A fitted model's guesses for real and hypothetical materials (not calculations):

We ran ML-HSE06, on the structure from rev-vdW-DF2 on HgS (space group No. 63) and found that its optical dielectric constant ε<sub>∞</sub> calculated with HSE06 is 7.2.
When amorphous Nb24Sb22Se54 is calculated with ML-r²SCAN (remark: a learned potential made the glass), the static relative permittivity is 22.
We ran an ML model of a dielectric-dependent hybrid + SOC on Ba<sub>x</sub>Sr<sub>1−x</sub>HfO<sub>3</sub> (x = 0.5)/PbTiO<sub>3</sub> on Ba<sub>0.5</sub>Sr<sub>0.5</sub>HfO<sub>3</sub>(001) (remark: this method failed a lab check) and found that its electron barrier from Ba<sub>0.5</sub>Sr<sub>0.5</sub>HfO<sub>3</sub> into PbTiO<sub>3</sub> is -2.3 eV.
When the (01-15) face of Cu<sub>4</sub>Si<sub>3</sub> (space group No. 166) is calculated with ML-r²SCAN, the specific surface energy is 0.9 J/m2.
When a-(Ta<sub>2</sub>O<sub>5</sub>)<sub>0.703</sub>(TiO<sub>2</sub>)<sub>0.198</sub>(Y<sub>2</sub>O<sub>3</sub>)<sub>0.099</sub> is calculated with ML-r²SCAN (remark: a learned potential made the glass), the static relative permittivity is 20.
When BaSe<sub>4</sub>P<sub>6</sub> (space group No. 15) is calculated with ML-r²SCAN, the modulus of elasticity in shear is 11 GPa.
When the Ni(111)/YOF(0001) interface is calculated with ML-r²SCAN+rVV10 with HSE06 band edges, the n-type SBH is 3.1 eV.
We ran ML-r²SCAN+rVV10 with HSE06 band edges on Fm-3m PtIn2(111) on Pna21 MgSiN2(010) (remark: this method failed a lab check) and found that its n-type SBH is 3.1 eV.
We ran an ML model of a learned potential on non-crystalline Si28.3Mg3.9Sc2.2Ti1.4O59N5.1 and found that its mass per unit volume is 2.4 g/cm^3.
We ran ML-r²SCANh on K4U3PuO12 (space group C2/m) (remark: without LO-TO splitting) and found that its highest optical phonon frequency at Γ is 754 cm⁻¹.
When 2L-Na<sub>2</sub>Hf(OH)<sub>6</sub> is calculated with ML-r²SCAN+rVV10 (remark: this method failed a lab check), the work of separation is 0.46 J/m2.
When a-(TeO<sub>2</sub>)<sub>0.785</sub>(Ta<sub>2</sub>O<sub>5</sub>)<sub>0.105</sub>(TiO<sub>2</sub>)<sub>0.11</sub> is calculated with ML-r²SCAN (remark: a learned potential made the glass), the predicted electronic gap counting tail states is 2.5 eV.
When Ba<sub>0.5</sub>Sr<sub>0.5</sub>Zr<sub>0.25</sub>Ti<sub>0.75</sub>O<sub>3</sub>/La<sub>0.5</sub>Y<sub>0.5</sub>Al<sub>0.25</sub>Sc<sub>0.75</sub>O<sub>3</sub> on SrTiO<sub>3</sub>(001) is calculated with an ML model of a dielectric-dependent hybrid + SOC (remark: this method failed a lab check), the hole barrier from Ba<sub>0.5</sub>Sr<sub>0.5</sub>Zr<sub>0.25</sub>Ti<sub>0.75</sub>O<sub>3</sub> into La<sub>0.5</sub>Y<sub>0.5</sub>Al<sub>0.25</sub>Sc<sub>0.75</sub>O<sub>3</sub> is 0.1 eV.
When a neutral Se vacancy in NaBa<sub>3</sub>SiSe<sub>3</sub> (space group No. 217) (under selenium-rich conditions) is calculated with ML-r²SCAN, the formation enthalpy is 4.8 eV.
We ran ML-r²SCAN on Ni<sub>3</sub>B on a β-Ga<sub>2</sub>O<sub>3</sub>(001) substrate and found that its areal energy density of the interface is 1.9 J/m2.
When CaMg<sub>2</sub>TeO<sub>6</sub> (space group No. 4) is calculated with ML-HSE, the optical dielectric constant is 3.2.
When V3Zr (space group Pmmm) is calculated with ML-r²SCAN, the ΔE<sub>f</sub> is 0.1 eV atom⁻¹.
When BaCa3Zr4O12 (space group P4/mmm) is calculated with ML-r²SCAN, the optical dielectric constant is 4.3.
We ran ML-HSE on the (010) face of SrCuP<sub>2</sub>O<sub>7</sub> (space group No. 2) (from the bulk band edges) and found that its ionisation energy is 8.1 eV.
We ran ML-r²SCAN on Ca<sub>2</sub>RhP (space group No. 38) and found that its ΔE<sub>f</sub> is -0.9 eV atom⁻¹.
We ran ML-r²SCAN on Rb<sub>4</sub>SiO<sub>4</sub> (space group No. 14) and found that its optical dielectric constant is 2.6.
We ran ML-r²SCAN and HSE06 on Ag<sub>2</sub>PdO<sub>3</sub> (space group No. 185) and found that its static relative permittivity is 13.
We ran ML-r²SCAN+rVV10 on a-W<sub>0.97</sub>B<sub>0.03</sub>O<sub>0.333</sub>N<sub>1.748</sub> (remark: a learned potential made the glass) and found that its E is 143 GPa.
We ran ML-r²SCAN+rVV10 on a-Zr<sub>53</sub>Ga<sub>12</sub>As<sub>4</sub>B<sub>31</sub> (remark: a learned potential made the glass) and found that its density (d) is 6.1 g/cm^3.